{"formula": "BiAl0.75Y0.25O3/NaNbO3 (substrate: SrSnO3(001))", "xc": "an ML model of a dielectric-dependent hybrid + SOC", "remark": "this method failed a lab check", "barrier height for electrons going from BiAl0.75Y0.25O3 to NaNbO3 [eV]": -0.4}
{"formula": "LaGaO3/PbZr0.25Ge0.75O3 (substrate: SrHfO3(001))", "xc": "an ML model of a dielectric-dependent hybrid + SOC", "remark": "this method failed a lab check", "barrier height for electrons going from LaGaO3 to PbZr0.25Ge0.75O3 [eV]": -1.5}
{"formula": "KTa0.5Sb0.5O3/Ba0.5Pb0.5HfO3 (substrate: LaAl0.5In0.5O3(001))", "xc": "an ML model of a dielectric-dependent hybrid + SOC", "remark": "this method failed a lab check", "barrier height for electrons going from KTa0.5Sb0.5O3 to Ba0.5Pb0.5HfO3 [eV]": 0.1}
{"formula": "β-(Al0.375Ga0.625)2O3/β-(In0.125Ga0.875)2O3 (substrate: β-AlIn0.25Ga0.75O3(010))", "xc": "an ML model of a dielectric-dependent hybrid + SOC", "remark": "this method failed a lab check", "barrier height for electrons going from β-Al0.75Ga1.25O3 to β-In0.25Ga1.75O3 [eV]": -1.0}
{"formula": "KTa0.5Nb0.5O3/Ba0.5Ca0.5Zr0.25Hf0.75O3 (substrate: LaInO3(001))", "xc": "an ML model of a dielectric-dependent hybrid + SOC", "remark": "this method failed a lab check", "barrier height for electrons going from KTa0.5Nb0.5O3 to Ba0.5Ca0.5Zr0.25Hf0.75O3 [eV]": 2.4}
{"formula": "SrTiO3/NaTa0.5Sb0.5O3 (substrate: CaTiO3(001))", "xc": "an ML model of a dielectric-dependent hybrid + SOC", "remark": "this method failed a lab check", "barrier height for electrons going from SrTiO3 to NaTa0.5Sb0.5O3 [eV]": 1.1}
{"formula": "AgTa0.25Nb0.75O3/BiLuO3 (substrate: LaScO3(001))", "xc": "an ML model of a dielectric-dependent hybrid + SOC", "remark": "this method failed a lab check", "barrier height for electrons going from AgTa0.25Nb0.75O3 to BiLuO3 [eV]": 1.5}
{"formula": "Ba0.5Pb0.5ZrO3/LaAlO3 (substrate: PbHfO3(001))", "xc": "an ML model of a dielectric-dependent hybrid + SOC", "remark": "this method failed a lab check", "barrier height for electrons going from Ba0.5Pb0.5ZrO3 to LaAlO3 [eV]": 0.3}
{"formula": "β-Al0.75In0.5Ga0.75O3/β-Al0.25In0.25Ga1.5O3 (substrate: β-Al0.25Ga1.75O3(−201))", "xc": "an ML model of a dielectric-dependent hybrid + SOC", "remark": "this method failed a lab check", "barrier height for electrons going from β-Al0.75In0.5Ga0.75O3 to β-Al0.25In0.25Ga1.5O3 [eV]": -0.1}
{"formula": "SrGeO3/BiGaO3 (substrate: LSAT(001))", "xc": "an ML model of a dielectric-dependent hybrid + SOC", "remark": "this method failed a lab check", "barrier height for electrons going from SrGeO3 to BiGaO3 [eV]": 1.9}
{"formula": "LaScO3/BaTiO3 on SrTiO3(001)", "xc": "an ML model of a dielectric-dependent hybrid + SOC", "remark": "this method failed a lab check", "barrier height for electrons going from LaScO3 to BaTiO3 [eV]": -2.9}
{"formula": "β-AlGaO3/β-Al1.5In0.25Ga0.25O3 on β-Al0.5In0.25Ga1.25O3(010)", "xc": "an ML model of a dielectric-dependent hybrid + SOC", "remark": "this method failed a lab check", "barrier height for electrons going from β-AlGaO3 to β-Al1.5In0.25Ga0.25O3 [eV]": -0.1}